# Output of a DFT surrogate for possibly hypothetical materials (not calculations)

Crystal & Space group & Method & Reflectivity at 650 nm [%] \\
\hline
hexagonal Ge$_{6}$SeSn$_{2}$ & P-62m, hexagonal & ML-r2SCAN & 56 \\
hexagonal Ge$_{3}$NNd$_{5}$ & P6$_{3}$/mcm, hexagonal & ML-r2SCAN & 43 \\
orthorhombic Ag$_{5}$CaGa$_{7}$ & Imm2, orthorhombic & ML-r2SCAN & 74 \\
tetragonal Au$_{3}$Cu$_{18}$Ga$_{2}$Si & I4/mmm, tetragonal & ML-r2SCAN & 77 \\
G-phase Hf$_{6}$Ni$_{16}$Si$_{7}$ & - & ML-r2SCAN & 55 \\
tetragonal ordered SeSn$_{0.5}$Si$_{0.5}$ & I4/mmm, tetragonal & ML-r2SCAN & 51 \\
orthorhombic C$_{2}$LaPt$_{2}$ & Cmcm, orthorhombic & ML-r2SCAN & 47 \\
tetragonal AlCuV$_{2}$ & P4mm, tetragonal & ML-r2SCAN & 55 \\